Mg2InZn3 (space group R-3m) was studied in ML-DFT-r2SCAN, where its daylight through a 10 nm film equals 13.1 %.

Er2S3 (space group Pnma) was studied in ML-DFT-r2SCAN, where its Debye temperature equals 316 K.

Cs2H18C6N18O7 (space group P1, no. 1) was studied in ML-r²SCAN+rVV10, where its density equals 2.28 g/cm³.

Co4AlIr5 (space group P4/mmm, no. 123) was studied in ML-DFT-r2SCAN, where its resistivity times mean free path along best axis equals 6.64 ×10⁻¹⁶ Ω m².

ordered Al0.5Ga0.5TlCdAgF6 (space group C2/m, no. 12) was studied in ML-DFT-r2SCAN, where its distance to the next valence band equals 0.081 eV.

Within ML-r²SCAN with HSE06 band edges, Sb vacancy in SrAgSb (space group P63/mmc) (in the growth that favours it most) (remark: further charges may be stable) is found to have a formation energy with Fermi level at valence band top (charge +2) of 2.65 eV.

the AlGaN2(0001)/TaS2 interface was studied in ML-r²SCAN with HSE06 band edges (remark: this method failed a lab check), where its hole barrier equals 3.16 eV.

SrIrPtAl5 (space group Imm2, no. 44) was studied in ML-DFT-r2SCAN, where its plasmonic quality −ε1/ε2 at 633 nm equals 0.47.

Within ML-r²SCAN+rVV10, CuTe2 (copper ditelluride) (space group Cmcm, no. 63) is found to have a permittivity at 633 nm (ε2) of 17.0.

YCu3Se3 (space group R-3, no. 148) was studied in ML-DFT-r2SCAN, where its electron mass (in the ab plane) equals 0.71 m_e.

Within ML-DFT-r2SCAN, Y2Ag3Zn (space group Pmm2, no. 25) is found to have a Debye temperature of 209 K.

Within ML-r²SCAN shifted to the HSE06 gap, K2Co2Te3N2O9 (space group Pmma, no. 51) is found to have an onset of direct absorption at 10 per μm of 4.13 eV.